hexagonal Ge6GaSn2 (space group P-62m) | ML-DFT-r2SCAN | −Re(ε)/Im(ε) at a wavelength of 633 nm: 0.1
tetragonal Mg2Zr3ScCu3 (space group I-42m) | ML-DFT-r2SCAN | −Re(ε)/Im(ε) at a wavelength of 633 nm: 0.2
Y5Zn2In (space group I4/mcm) | ML-DFT-r2SCAN | −Re(ε)/Im(ε) at a wavelength of 633 nm: 0.5
orthorhombic Sn6IrAg5 (space group Cmmm) | ML-DFT-r2SCAN | −Re(ε)/Im(ε) at a wavelength of 633 nm: 0.6
tetragonal Mg2PtSn (space group P4/mmm) | ML-DFT-r2SCAN | −Re(ε)/Im(ε) at a wavelength of 633 nm: 1.9
orthorhombic NiIr2Ge6 (space group Immm) | ML-DFT-r2SCAN | −Re(ε)/Im(ε) at a wavelength of 633 nm: 0.2
orthorhombic TbThNi2 (space group Amm2) | ML-DFT-r2SCAN | −Re(ε)/Im(ε) at a wavelength of 633 nm: 0.1
hexagonal AcLaBi8 (space group P-6m2) | ML-r²SCAN+rVV10 | −Re(ε)/Im(ε) at a wavelength of 633 nm: 0.3